Output of a DFT surrogate

crystalline MoW/SiO2 by ML-r²SCAN (remark: a learned potential made the glass) => unrelaxed work of separation 1.66 J/m²
AlMoSbO6 (space group P-31c) by ML-r²SCAN => static dielectric constant 17.0
BiSb3Se6 (space group R3m), neutral bismuth-site vacancy (V_Bi), μ_Bi at the Bi-rich limit by ML-r2SCAN+rVV10 => formation energy 1.83 eV
In (space group Im-3m), dilute Cu solute by ML-r²SCAN => heat of solution from its element 0.71 eV
hexagonal Mg(10-10) on a cubic RbHgF3(100) substrate by ML-r2SCAN+rVV10 (remark: this method failed a lab check) => work of separation 3.88 J/m²
(11-20)-oriented Ca9TiCr2Se6 surface (space group P63mc) by ML-r²SCAN => surface energy 0.63 J/m2
amorphous SiO2/HfO2 with a mixed-oxide dipole layer (75% Ho, 25% Mg) by ML-r²SCAN (remark: a learned potential made the glass; this method failed a lab check; the HfO2 is largely crystalline) => threshold shift -0.348 V
(010)-oriented Cu3SnSe3S surface (space group Cm) by ML-r²SCAN => work function 5.53 eV
a-Se85Sb7As4Ge4 by ML-r2SCAN+rVV10 (remark: a learned potential made the glass) => density 4.40 g/cm³
LiMg2B15C7 (space group P1) by ML-HSE => predicted band gap 1.49 eV
Ba11Ca39Ga3Sn4Pd (space group P63mc) by ML-r²SCAN => plasma frequency 0.99 eV
a-Te36Si31Se19In14 by ML-r2SCAN+rVV10 (remark: a learned potential made the glass) => formation energy -0.16 eV/atom
HfGeCu (space group P4/nmm) by ML-r²SCAN => formation energy -0.54 eV/atom
AlSbPbS3O3 (space group Cmm2) by ML-r²SCAN => shear modulus 37.4 GPa
largely disordered AlY on amorphous HfO2 with 7 O/nm² between them by ML-r²SCAN (remark: a learned potential made the glass; this method failed a lab check) => effective work function 3.32 eV
(100)-oriented ScPd3 surface (space group Pmm2) by ML-r²SCAN => work function 4.39 eV
MgInGaAs2Te (space group P63mc) by ML-r2SCAN+rVV10 => shear modulus 24.8 GPa
BeSnN2 (space group Pna21) by ML-r²SCAN => electronic permittivity by r2SCAN 6.03
Mn3Pt8Sn5 (space group Pm-3m), neutral manganese-site vacancy (V_Mn), μ_Mn at the Mn-rich limit by ML-r²SCAN => formation energy 0.79 eV
SrSeF6 (space group Fm-3m) by ML-r²SCAN => hole mass 2.60 m_e
CoAsS4 (space group C2/m) by ML-r2SCAN+rVV10 (remark: without LO-TO splitting) => highest zone-center phonon 401 cm-1
Na2SiO2Se (space group Cmc21) by ML-r2SCAN+rVV10 => predicted band gap 3.57 eV
amorphous Ta68Ba32 oxide by ML-r2SCAN+rVV10 (remark: a learned potential made the glass) => density 6.99 g/cm³
Fm-3m MgO(100) on Pnma GeS(001) by ML-r2SCAN+rVV10 (remark: this method failed a lab check) => work of separation 0.38 J/m²